ML-r2SCAN+rVV10 gives TiAl(001)/SrRuO3(101) (remark: this method failed a lab check) a W_sep of 6.18 J/m2.
ML-r2SCAN+rVV10 predicts that R-3m KNdS2(10-14) on Cmcm ScGe(010) (remark: this method failed a lab check) has a W_sep of 1.03 J/m2.
ML-r2SCAN+rVV10 predicts that Gd2BiO2(103)/NbPd3(101) (remark: this method failed a lab check) has a W_sep of 2.50 J/m2.
ML-r2SCAN+rVV10 gives LaSeF(10-10)/MoSe2(0001) (remark: this method failed a lab check) a W_sep of 0.20 J/m2.
ML-r2SCAN+rVV10 gives Fm-3m HgF2(110) on Fm-3m Co2FeAl(110) (remark: this method failed a lab check) a W_sep of 2.86 J/m2.
ML-r2SCAN+rVV10 predicts that CoAl(110)/BaO(100) (remark: this method failed a lab check) has a W_sep of 0.76 J/m2.
ML-r2SCAN+rVV10 predicts that Mn3Ga(001)/Fe(100) (remark: this method failed a lab check) has a W_sep of 4.31 J/m2.
ML-r2SCAN+rVV10 gives CaZrO3(010)/Cu3TaSe4(110) (remark: this method failed a lab check) a W_sep of 0.89 J/m2.
ML-r2SCAN+rVV10 predicts that R-3m KTbS2(10-14) on Fm-3m CoSi2(110) (remark: this method failed a lab check) has a W_sep of 0.96 J/m2.
ML-r2SCAN+rVV10 predicts that P4/nmm TaMoN(001) on Pn-3m Cu2O(110), fit 3 (remark: this method failed a lab check) has a W_sep of 1.92 J/m2.
ML-r2SCAN+rVV10 gives V(110)/CaS(100) (remark: this method failed a lab check) a W_sep of 1.31 J/m2.
ML-r2SCAN+rVV10 gives SrMg2N2(10-11)/LaS(100) (remark: this method failed a lab check) a W_sep of 0.87 J/m2.
ML-r2SCAN+rVV10 predicts that InTe(100)/Hf2N2S(01-11) (remark: this method failed a lab check) has a W_sep of 0.55 J/m2.
ML-r2SCAN+rVV10 predicts that NdOCl(001)/Cu2HgGeS4(001) (remark: this method failed a lab check) has a W_sep of 0.41 J/m2.
ML-r2SCAN+rVV10 predicts that Ba4As2O(101)/La2O2S(0001) (remark: this method failed a lab check) has a W_sep of 0.58 J/m2.
ML-r2SCAN+rVV10 gives NiO(100)/Sr2PdO3(001) (remark: this method failed a lab check) a W_sep of 1.13 J/m2.
ML-r2SCAN+rVV10 predicts that Zn(0001)/PbTe(100) (remark: this method failed a lab check) has a W_sep of 0.58 J/m2.
ML-r2SCAN+rVV10 gives CaTi2O4(021)/ThRh3(100) (remark: this method failed a lab check) a W_sep of 3.49 J/m2.
ML-r2SCAN+rVV10 predicts that P21/m TaSe3(10-1) on Pmc21 ScAlN2(010) [wurtzite (10-10)] (remark: this method failed a lab check) has a W_sep of 0.86 J/m2.
ML-r2SCAN+rVV10 gives PbF2(111)/Ni(100) (remark: this method failed a lab check) a W_sep of 1.23 J/m2.
ML-r2SCAN+rVV10 gives Ba3V2O8(0001)/Ca4P2O(001) (remark: this method failed a lab check) a W_sep of 0.71 J/m2.
ML-r2SCAN+rVV10 gives P63/mmc BaNiO3(11-20) on Cmc21 Y3GaO6(110) (remark: this method failed a lab check) a W_sep of 1.36 J/m2.
ML-r2SCAN+rVV10 gives R-3 Mo3Te4(11-20) on Pnma LaFeO3(110) (remark: this method failed a lab check) a W_sep of 0.64 J/m2.
ML-r2SCAN+rVV10 predicts that V5Si3(110)/Ta5Ge3(101) (remark: this method failed a lab check) has a W_sep of 4.63 J/m2.